Source of all values: a machine-learned model estimating the named method's output, not calculations or measurements. Some random noise has been added.

Our surrogate r2SCAN estimate of the segregation energy (minimum dopant energy over interface sites minus its energy within the semiconductor) for an interstitial O atom placed at the amorphous Ga2O3-on-Si(001) interface (remark: an idealized interface; a learned potential made the glass) is -1.5 eV.
For Zr5Ge3 on Si(110) with an interstitial Au atom at the interface (remark: an idealized interface), the surrogate r2SCAN interfacial segregation energy (energy at the preferred interface site, taking the semiconductor interior as zero) is -3.0 eV.
The surrogate r2SCAN minimum segregation energy (interface minus semiconductor interior, at the most favourable site) for a single Be atom replacing Ge in the interfacial region of amorphous HfO2/Ge(001) (remark: an idealized interface; a learned potential made the glass) is -2.1 eV.
The surrogate r2SCAN data give the interface segregation energy (referenced to the dopant inside the semiconductor, negative if the best interface site attracts it) for the Ru interstitial sitting between the Zr6FeAl2 film and the Si(001) surface (remark: an idealized interface) as -2.8 eV.
With surrogate r2SCAN, the energy of segregation (dopant at the optimal interface site minus dopant in the semiconductor) for an extra Al atom between lattice sites at the interface that Ge(001) forms with amorphous La2O3 (remark: an idealized interface; a learned potential made the glass) is about -5.7 eV.
For reference, the surrogate r2SCAN interfacial segregation energy for an interface between Ni3Ge and Ge(001) containing a single Be atom replacing Ge (remark: an idealized interface) is about -1.1 eV.
For the Te_Si substitutional defect at the plane of contact between RhSi and Si(110) (remark: an idealized interface), we find the surrogate r2SCAN interface segregation energy (lowest-energy interface site minus semiconductor bulk site) to be -1.7 eV.
For an interstitial Cu atom at the buried interface of TiAl (L10)-covered SiGe(001) (remark: an idealized interface), we find the surrogate r2SCAN segregation energy (best interface site versus semiconductor bulk, negative values favour pile-up) to be -2.6 eV.
Going by surrogate r2SCAN, the segregation energy (minimum dopant energy over interface sites minus its energy within the semiconductor) for the N-on-Ge substitution at an interface site in the Ni2Si/Ge(111) stack (remark: an idealized interface) should be about -1.68 eV.
